Machine-learning estimates:

* ScNbBi2 in P2_1/m, No. 11: ML-r2SCAN+D4 Young's modulus 106 GPa
* La3YO3 in P2_13, No. 198: ML-r2SCAN+rVV10 Young's modulus 88 GPa
* TmTi30C31 in R-3: ML-r2SCAN Young's modulus 448 GPa
* Sr12GeTe3N4 in Im-3: ML-r2SCAN Young's modulus 64 GPa
* Ca12MgAg6 in I4mm: ML-r2SCAN Young's modulus 28.2 GPa
* Si3GeS8 in Fdd2, No. 43: ML-r2SCAN Young's modulus 31.8 GPa
* V3Sn in Immm, No. 71: ML-r2SCAN Young's modulus 175 GPa
* Mn2Fe7Co6N12 in Fm-3m, No. 225: ML-r2SCAN Young's modulus 294 GPa